Estimates for ideal, clean interfaces

| compound | method | remark | result |
|---|---|---|---|
| tetragonal ZrAl3(001) on tetragonal LaCuOSe(102) | surrogate r²SCAN+rVV10 | this method failed a lab check: work of separation | interface separation energy 1.52 J/m2 |
| bcc V(111) on tetragonal Sn(110) | surrogate r²SCAN+rVV10 | - | interface separation energy 3.3 J/m2 |
| orthorhombic Pd3B(001) on fcc Th(111) | surrogate r²SCAN+rVV10 | - | interface separation energy 3.59 J/m2 |
| hexagonal WC(10-10) on tetragonal PaAs2(001) | surrogate r²SCAN+rVV10 | - | interface separation energy 2.46 J/m2 |
| AgMg(110) on Ti-ended PbTiO3(100) (tetragonal perovskite structure) | surrogate r²SCAN+rVV10 | this method failed a lab check: a work of adhesion's change between two substrates | work of interfacial separation per unit area 1.31 J/m2 |
| P4/mmm TiAl(101) on Fm-3m Ir(110) | surrogate r²SCAN+rVV10 | - | interface separation energy 5.47 J/m2 |
| cubic FeRh(110) on trigonal TiSe2(0001) | surrogate r²SCAN+rVV10 | - | interface separation energy 1.54 J/m2 |
| tetragonal AgAlSe2(110) on tetragonal Ba2ZnN2(101) | surrogate r²SCAN+rVV10 | - | interface separation energy 0.53 J/m2 |
| cubic ScPt3(111) on B2 TiTc(111) | surrogate r²SCAN+rVV10 | - | interface separation energy 4.16 J/m2 |
| antiperovskite Ti3AlN(100) on orthorhombic Zn2SnO4(010) [spinel (110)] | surrogate r²SCAN+rVV10 | this method failed a lab check: work of separation | interface separation energy 3.69 J/m2 |
| cubic BP(111)B on hexagonal AlN(11-20) | surrogate r²SCAN+rVV10 | - | interface separation energy 1.49 J/m2 |
| Pbcn W2C(101) on Fm-3m Cu(100) | surrogate r²SCAN+rVV10 | - | interface separation energy 3.56 J/m2 |